All values below are estimates from a machine-learned model of what the named method would give, not calculations or measurements. Some random noise has been added.

The ML-estimated HSE06 result for the binding energy (positive if they attract) (between neutral defects) of the Pd-S pair (Pd_{i}–S_{i}) in diamond (carbon) is 3.73 eV.
In this work, the Eb (neutral defects, positive means attraction) for a Li substitutional on Sn neighboring a Nb substitutional on Sn in tetragonal SnO at the ML-estimated HSE06 level is 0.7 eV.
For the pair binding energy (positive = bound) for neutral pair from neutral constituents for a pair made of a Na interstitial and a Ti interstitial in beta-Ga₂O₃ (C2/m), the ML-estimated HSE06 value is about -0.2 eV.
Modelling the Bi–Br complex (Bi_Sb–Br_Sb) in zinc-blende gallium antimonide with ML-estimated HSE06, one finds that the pair binding energy (neutral defects, energy released on pairing) is 0.2 eV.
In this work, the association energy (positive = bound) for neutral pair from neutral constituents for Br on O's site next to interstitial Ni in rhombohedral LaAlO3 (R-3c) at the ML-estimated HSE06 level is about 0.05 eV.
The ML-estimated HSE06 prediction for the binding energy (positive if they attract) (between neutral defects) of Be on Zn's site next to interstitial Pt in ZnTe (F-43m) is about 0.7 eV.
Note that the ML-estimated HSE06 binding energy (positive if they attract) (between neutral defects) for a Ga_Be-H_i pair in bromellite (beryllium monoxide) is 0.9 eV.
ML-estimated HSE06 puts the binding energy (positive if they attract) (between neutral defects) for a complex of substitutional arsenic on the oxygen site and substitutional rhenium on the hafnium site in monoclinic hafnium(IV) oxide (No. 14) at about 2.1 eV.
